Compound  Symmetry  Case  Method  Remark  Result
InGa<sub>5</sub>S<sub>6</sub> (indium gallium sulfide)  I-4, no. 82  -  ML-r²SCAN  -  G 21.5 GPa
Sr<sub>8</sub>ZnFe<sub>7</sub>Ge<sub>9</sub> (strontium zinc iron germanide)  Pnma, no. 62  -  ML-r²SCAN  without LO-TO splitting  highest Γ-point phonon frequency 271 cm^-1
AsPO<sub>5</sub>  P2<sub>1</sub>2<sub>1</sub>2<sub>1</sub>, no. 19  (001) slab, from the bulk band edges  ML-r²SCAN  -  IP 10.36 eV
MgAg2Zn6  Immm  -  ML-r²SCAN  -  unscreened plasma frequency 7.38 eV
Rb<sub>4</sub>Zr<sub>2</sub>InSe<sub>7</sub> (rubidium zirconium indium selenide)  C2/m, no. 12  neutral selenium monovacancy, Se-rich  ML-r2SCAN+rVV10  -  E<sub>f</sub> 2.35 eV
β-W(100) contact to rhombohedral Ba<sub>2</sub>PCl(10-14)  -  -  ML-r2SCAN+rVV10 with HSE06 band edges  this method failed a lab check  barrier height Φ<sub>Bn</sub> 0.33 eV
P<sub>3</sub>Mo<sub>5</sub>  Cmmm, no. 65  (100) slab  ML-RPBE  -  DFT-RPBE adsorption energy E<sub>ads</sub> of N -0.89 eV
In<sub>0.1875</sub>Al<sub>0.75</sub>Ga<sub>0.0625</sub>As/In<sub>0.125</sub>Al<sub>0.875</sub>As<sub>0.6875</sub>P<sub>0.3125</sub> heterojunction, strained to GaAs (001)  -  -  ML-HSE06 + SOC  this method failed a lab check  valence-band offset (In<sub>0.1875</sub>Al<sub>0.75</sub>Ga<sub>0.0625</sub>As minus In<sub>0.125</sub>Al<sub>0.875</sub>As<sub>0.6875</sub>P<sub>0.3125</sub>) 0.25 eV
ZnCoS<sub>2</sub>O<sub>8</sub>  P-1, no. 2  -  ML-HSE  -  estimated band gap E<sub>g</sub> 4.98 eV
amorphous Ge56Al31Lu13 oxide  -  -  ML-r2SCAN+rVV10  a learned potential made the glass  mass density ρ<sub>m</sub> 4.65 g/cm³
Cd2Zn3InSc4As5S5  Pmm2  -  ML-HSE06 with spin-orbit coupling where it matters, averaged at 300 K, over all directions  -  average hole effective mass (HSE06) 0.282 mₑ
VMo4  R-3m  (11-23) surface  ML-r²SCAN  -  work function 4.05 eV